Rough figures, taken from calculations and perturbed at random

At the approximate HSE06 level, Zn on Al's site next to a vacancy of O in α-Al2O3 shows a charge transition level (0/-1) below the conduction band minimum of 4.64 eV.

At the approximate HSE06 level, the S_O-O_i complex in alpha-quartz SiO2 (space group P3221) shows a ε(+1/0) measured down from the conduction band edge of 5.47 eV.

According to approximate HSE06, interstitial O as a nearest neighbour of Ga substituting for Si in 4H-SiC has a -1/-3 thermodynamic level below the CBM of 0.92 eV.

According to approximate HSE06, Hf on Y's site next to Hf on Y's site in cubic Y2O3 (space group Ia-3) has a ε(0/-1) measured down from the conduction band edge of 0.3 eV.

At the approximate HSE06 level, a complex of a H_i interstitial and an extra, interstitial O atom in Hf0.5Zr0.5O2 in hafnia's polar orthorhombic form, with Hf and Zr in alternate (001) planes shows a -1/-3 level below the conduction band minimum of 1.44 eV.

At the approximate HSE06 level, a complex of Be at a site normally held by B and the B_N substitutional defect at nearest-neighbour separation in bulk hexagonal BN (remark: B_N–Be_B(+1) may not be converged) shows a ε(+1/0) measured down from the conduction band edge of 3.68 eV.

At the approximate HSE06 level, the nearest-neighbour pair of La at a site normally held by Zr and the N_O substitutional defect in monoclinic ZrO2 (remark: the host may rearrange around La_Zr–N_O(+6); La_Zr–N_O(+6) may not be converged; the host may rearrange around La_Zr–N_O(+5); La_Zr–N_O(+5) may not be converged) shows a depth of the +6/+5 level below the CBM of 5 eV.

According to approximate HSE06, the As-on-C substitution and a single S atom replacing C on neighbouring sites in diamond (remark: As_C–S_C(0) has rearranged away from the named sites; the host may rearrange around As_C–S_C(0); As_C–S_C(-1) has rearranged away from the named sites; the host may rearrange around As_C–S_C(-1)) has a CBM-referenced depth of ε(0/-1) of 1.91 eV.

According to approximate HSE06, In on Ga's site next to interstitial N in wurtzite GaN has a CBM-referenced depth of ε(+2/+1) of 2.94 eV.

At the approximate HSE06 level, a complex of Cl replacing a Te atom and P on the Te site in sphalerite-type CdTe (remark: the host may rearrange around Cl_Te–P_Te(+2)) shows a +2/0 thermodynamic level below the CBM of 1.38 eV.

At the approximate HSE06 level, B substituting for Ge in α-quartz GeO2 shows a distance of the 0/-1 level below the conduction band of 2.62 eV.

At the approximate HSE06 level, Li on the Mg sublattice adjacent to B substituting for Mg in rock-salt MgO (remark: at or just beyond a band edge in HSE06) shows an energy of the -1/-2 transition below the conduction band bottom of 0.08 eV.

According to approximate HSE06, a complex of a vacancy on the Ga sublattice and one Zn atom in place of a host Ga atom at nearest-neighbour separation in zinc-blende GaP (space group F-43m) (remark: Zn_Ga–v_Ga can rearrange into a lower defect) has a transition level below conduction band (-3/-4) of 0.24 eV.

According to approximate HSE06, the O_N-V_N complex in β-Si3N4 (remark: O_N–v_N(-2) has rearranged away from the named sites) has a distance of the -1/-2 level below the conduction band of 1.09 eV.

At the approximate HSE06 level, the N_S-O_S pair in 2H-MoS2 (space group P63/mmc) (remark: N_S–O_S(0) has its parts in two layers) shows a 0/-1 thermodynamic level below the CBM of 1.4 eV.